| formula | space group | system | functional | result |
|---|---|---|---|---|
| tetragonal Cu2Pd2Al3 | I4/m | - | ML-r2SCAN | width of the energy range where the principal components of Re ε differ in sign 0.00 eV |
| orthorhombic V3Co3Pt2 | Pmmm | - | ML-r2SCAN | solar absorptance of an opaque sample 36 % |
| trigonal Sr3Ta2VO9 | P-3m1 | T = 300 K | ML-r2SCAN+U | κ_ph with boundary scattering for 100 nm grains 4.0 W/mK |
| orthorhombic NTe | Cmcm | - | ML-r2SCAN | cohesive energy including spin-orbit coupling 3.0 eV/atom |
| Ni2Pd6Au3 | P-1 | - | ML-r2SCAN | cohesive energy including spin-orbit coupling 4.1 eV/atom |
| rhombohedral Sc2SeCl2 | R-3m | - | ML-r2SCAN+D4 | magnetic moment per atom 0.00 μB/atom |
| In0.125Ga0.875As0.125Sb0.875/InP0.75As0.25 interface, coherently strained to (001)-oriented InP | - | - | ML-HSE06 + SOC | estimated band gap E_g of In0.125Ga0.875As0.125Sb0.875 0.50 eV |
| Cmmm BiTi8O7 (010) on top of I4/mmm Gd2BiO2 (001) | - | - | ML-r2SCAN+rVV10 | ΔΦ (BiTi8O7 relative to Gd2BiO2) -1.2 eV |
| tetragonal AgLiCdSiS4 | I-4 | - | ML-r2SCAN | polaronic hole mass 1.9 m_e |
| trigonal Hf3CrAl2C2 | P3m1 | - | ML-r2SCAN | v_m 3.9 km s⁻¹ |
| trigonal Na8HfSi6O18 | P3 | - | ML-r2SCAN | E_b (electron polaron) 185 meV |
| monoclinic V2Ni6Ru | C2/m | - | ML-r2SCAN | magnetisation μ_0M 0.12 T |